Estimates, from a fitted model

For each compound: ML-estimated bulk modulus [GPa]; ML-estimated volume per atom V₀ [Å^3]; ML-estimated Debye θ [K]; ML-estimated melting temperature [kelvin]
PrB$_{2}$BrO$_{4}$: 74 13.8 371 1394
Bi$_{3}$Ba$_{5}$S: 30.6 40 144 1543
SnGaTiZr: 110 19.0 334 1767
CaCdSi: 60 23 344 1304
Be$_{4}$Ge$_{2}$O$_{9}$H$_{2}$: 78 9.4 627 1367
Ca$_{3}$Lu$_{2}$Sn$_{3}$O$_{12}$: 151 12.8 466 2300
Nb$_{2}$CSe: 188 14.5 403 2275
Ti$_{2}$Mn$_{2}$N$_{3}$ [C2/m, no. 12]: 191 10.2 629 2078
RhIrMoCo: 281 13.4 430 1894
Sr2V4Fe2S2O21: 67 13.2 425 1202
AlCr$_{2}$N: 155 11.2 606 1820
ZrC0.705Si0.235: 175 14.6 604 2886
Mo$_{2}$Ta: 256 16.6 356 2858
Er$_{2}$H$_{16}$S$_{2}$O$_{17}$: 37.1 9.5 346 613
Ba0.84K0.16Fe2As2: 64 21 282 1522
FeZn$_{2}$H$_{6}$ [Fm$\bar{3}$m, no. 225]: 77 7.2 457 754